# Neural-network predictions for real and hypothetical materials (not simulated directly)

iron-niobium-boron glass (74 at.% Fe, 16 at.% Nb and 10 at.% B) by ML-r²SCAN (remark: a learned potential made the glass) => formation energy 0.10 eV per atom
h-BN monolayer/Mg (10-10) by ML-r²SCAN+rVV10 => unrelaxed W_sep 0.20 J/m²
amorphous Si21.7K11.2B7.2O59.8 by ML-r²SCAN (remark: a learned potential made the glass) => static relative permittivity ε_r 5.27
Li14Cd2O9 (P-3), In on Cd's site by ML-HSE06 (remark: further charges may be stable) => (+1/0) CTL above the VBM 3.94 eV
MgSn5Gd8 (Cmmm) by ML-r²SCAN => formation enthalpy -0.72 eV per atom
SrCo2As2 (I4/mmm) by ML-r²SCAN => formation enthalpy -0.63 eV per atom
SrCaGaBr7 (P1) by ML-r²SCAN => incompressibility 12.1 GPa
NbMgSc2(001) surface (P4/mmm) by ML-r²SCAN => r2SCAN-calculated oxygen adsorption energy ΔE_O -3.40 eV
amorphous antimony-tellurium (23 at.% Sb and 77 at.% Te) by ML-r²SCAN+D3 (remark: a learned potential made the glass) => formation energy 0.04 eV per atom
Pd2ScSi2(114) surface (I4/mmm) by ML-r²SCAN => workfunction 4.30 eV
amorphous Co68B22Ca10 oxide by ML-r²SCAN+rVV10 (remark: a learned potential made the glass) => modulus of elasticity in tension 84 GPa
amorphous La0.7B0.3O1.5 on GaN by ML-r²SCAN with hybrid band edges (remark: a learned potential made the glass; this method failed a lab check) => electron barrier height 2.17 eV
AuAl5S8 (F-43m), Au vacancy by ML-r²SCAN+rVV10 with HSE06 band edges (remark: further charges may be stable) => acceptor ionization energy (0/-1) 0.18 eV
MoZn2SiN4 (Pc) by ML-r²SCAN => average electron effective mass 1.48 m0
IrRhNb (Cmcm) by ML-r²SCAN => shear modulus of elasticity 116 GPa
Nb21Mg8B3(02-21) surface (R3m) by an ML model of the study of adsorption in HSE06+D4 (starting from r²SCAN's structures) => adsorption energy ΔE_H calculated with HSE06+D4 -1.29 eV
RhPt2Ru7Al6Mg4 (P63/mmc) by ML-r²SCAN => electrical resistivity at 300 K 32.2 micro-ohm cm
AlCs2Sb4O12F (R-3) by ML-HSEsol => predicted band gap 4.18 eV
Pr2GeAs (Cmcm) by ML-r²SCAN+rVV10 (remark: 4f levels left out) => predicted band gap 0.00 eV
tetragonal Ga2AsP (100) [zincblende (110)] with a tetragonal ZnP2 (001) overlayer by ML-r²SCAN+rVV10 with HSE06 band edges => valence band step from Ga2AsP to ZnP2 -0.51 eV
Sn3AuCs4 (I-4) by ML-r²SCAN => formation enthalpy -0.36 eV per atom
In3YS6 (P21/m), interstitial indium, defect formation energy minimized over growth conditions by ML-r²SCAN+rVV10 with HSE06 band edges (remark: further charges may be stable) => defect formation energy with E_F halfway between the VBM and CBM 0.28 eV
Ca10Mg2NbMo4N17 (P1), (01-1) surface by ML-r²SCAN => IP 2.44 eV
NiMnO3 (R-3) by ML-r²SCAN+U => α_V/3 at 300 K 6.7 ×10⁻⁶ K⁻¹